Machine-learning estimates, not calculations

estimated HSE06 gives the potassium–vacancy complex (Kᵢ–Va_C) in 4H-SiC (remark: shallow levels aren't counted) a transition level above valence band (+1/0) of 1.89 eV.
ML-predicted HSE06 gives Cu on Al's site next to interstitial H in alpha-Al2O3 (space group R-3c) (remark: shallow levels aren't counted) a transition level above valence band (-1/-3) of 6.63 eV.
estimated HSE06 predicts that the lithium–silver complex (Liᵢ–Ag_Hf) in monoclinic HfO₂ (remark: shallow levels aren't counted) has a transition level above valence band (+1/0) of 0.54 eV.
ML-predicted HSE06 gives the sodium–lithium complex (Naᵢ–Liᵢ) in anatase TiO₂ (space group I4₁/amd) a binding energy (positive if they attract) (between neutral defects) of -0.02 eV.
ML-estimated HSE06 gives Cu on Ga's site next to interstitial C in wurtzite GaN (space group P63mc) a binding energy (positive if they attract) (Cu_Ga(-2) + C_i(+1) → Cu_Ga–C_i(-1)) of 2.07 eV.
ML-HSE06 predicts that the tellurium–aluminum complex (Te_As–Al_Ga) in zinc-blende GaAs has a binding energy (positive if they attract) (Al_Ga(0) + Te_As(+1) → Al_Ga–Te_As(+1)) of -0.01 eV.
estimated HSE06 gives Na on Cu's site next to interstitial F in Cu2O (space group Pn-3m) (remark: shallow levels aren't counted) a transition level above valence band (+1/0) of 0.12 eV.
ML-estimated HSE06 gives the nitrogen–lithium complex (Nᵢ–Li_Si) in α-quartz SiO₂ (space group P3₂21) a binding energy (positive if they attract) (Li_Si(-2) + N_i(0) → Li_Si–N_i(-2)) of 2.99 eV.
estimated r2SCAN predicts that calcium interstitial migration in tetragonal ZrO₂ (q=+2) has a migration barrier of 2.05 eV.
ML-estimated r2SCAN gives aluminum-vacancy-assisted migration of aluminum-site tellurium in fcc Al a migration barrier of 0.99 eV.
estimated r2SCAN predicts that carbon-vacancy-assisted migration of carbon-site potassium in diamond-cubic C (q=+1) has a migration barrier of 8.14 eV.
estimated HSE06 predicts that the fluorine–calcium complex (Fᵢ–Ca_Ga) in monoclinic Ga₂O₃ has a binding energy (positive if they attract) (between neutral defects) of 1.14 eV.
ML-predicted HSE06 gives the silicon–fluorine complex (Si_Ga–F_Sb) in zinc-blende GaSb (space group F4̄3m) a binding energy (positive if they attract) (F_Sb(-2) + Si_Ga(+1) → F_Sb–Si_Ga(-1)) of 0.96 eV.
ML-r2SCAN predicts that carbon-vacancy-assisted migration of carbon-site iron in rock-salt TiC has a migration barrier of 4.58 eV.
ML-estimated HSE06 gives the lithium–cadmium complex (Liᵢ–Cd_Si) in Si-I a binding energy (positive if they attract) (Cd_Si(-2) + Li_i(+1) → Cd_Si–Li_i(-1)) of 1.15 eV.
surrogate HSE06 predicts that the titanium–niobium complex (Ti_In–Nb_In) in bixbyite In₂O₃ (space group Ia3̄) has a binding energy (positive if they attract) (between neutral defects) of -0.5 eV.